Estimates, from a fitted model

At room temperature the ML-estimated thermal conductivity λ of CsY0.98Er0.02F4 is approximately 2.58 W/(m K).

At room temperature the ML-estimated thermal conductivity λ of Si₃P₄Pd (I4̄2m) is approximately 10.1 W/(m K).